Machine-learning estimates, not calculations

Compound	Space group	System	Method	Remark	Result
monoclinic HfO2	-	Ba atom occupying a Hf site next to Na on the Hf site	ML-HSE06	-	complex binding energy, Ba_Hf(0) + Na_Hf(0) → Ba_Hf–Na_Hf(0) 1.99 eV
α-quartz SiO2	-	Ge at a site normally held by Si and K on the Si sublattice on neighbouring sites	estimated HSE06	-	binding energy (positive if they attract) (Ge_Si(0) + K_Si(-3) → Ge_Si–K_Si(-3)) 0.08 eV
4H-SiC	-	extra H atom between lattice sites paired with the Mg-on-C substitution at nearest-neighbour distance	ML-predicted HSE06	-	energy released by the reaction Mg_C(0) + H_i(+1) → Mg_C–H_i(+1) 1.86 eV
TiO2	P42/mnm	mobile interstitial Ni in the 0 charge state, rutile	ML-estimated HSE06	-	migration barrier 0.54 eV
wurtzite GaN	-	Ag_Ga substitutional defect directly beside C substituting for Ga	ML-estimated HSE06	shallow levels aren't counted	thermodynamic charge transition level (0/-1) from the valence band 1.45 eV
θ-Al2O3	C2/m	single Co interstitial paired with the Ga_Al substitutional defect at nearest-neighbour distance	ML-predicted HSE06	shallow levels aren't counted	E_C − ε(+1/0) 1.25 eV
monoclinic ZrO2	-	complex of Ba substituting for Zr and substitutional W on the Zr sublattice	ML-predicted HSE06	-	binding energy when E_F lies at the host's own trapped hole's level -0.33 eV
GeO2	P42/mnm	vanadium migration by the interstitial mechanism, rutile, charge +5	surrogate r²SCAN	-	migration barrier 0.88 eV
Ga2O3	C2/m	C_int, q = -2, β-phase	ML-estimated r2SCAN	-	hopping barrier for long-range diffusion 1.52 eV